Output of a DFT surrogate for possibly hypothetical materials.

With ML-r²SCAN+rVV10, we obtain for an AlSb(110) (F-43m)/ZnS(0001)A (P63mc) junction (remark: this method failed a lab check) a separation work of 0.92 J m-2.